These calculated values have been blurred a little, so none is exact

Task: estimate the approximate HSE06 result for C on O's site next to Mg on Hf's site in o-HfO2 in Pca21.
Answer: energy released by the reaction C_O(-2) + Mg_Hf(-2) → C_O–Mg_Hf(-4) -1.16 eV

Task: estimate the approximate HSE06 result for C at an Al site paired with a missing O atom in sapphire (Al2O3) (remark: C_Al–v_O(-2) can rearrange into a lower defect; C_Al–v_O can rearrange into a lower defect; the host may rearrange around C_Al(-2)).
Answer: binding energy (positive if they attract) (C_Al(-2) + v_O(0) → C_Al–v_O(-2)) 2.43 eV

Q: What does approximate HSE06 give for the N_i defect and the Al_Ga substitutional defect side by side in wurtzite GaN in P63mc?
A: The complex binding energy with E_F at mid-gap is 0.2 eV.

Q: What does approximate HSE06 give for a nearest-neighbor pair of Te at a Si site and a Sn atom occupying a Si site in silicon?
A: The stabilization energy of the pair in Sn_Si(0) + Te_Si(0) → Sn_Si–Te_Si(0) is 0.33 eV.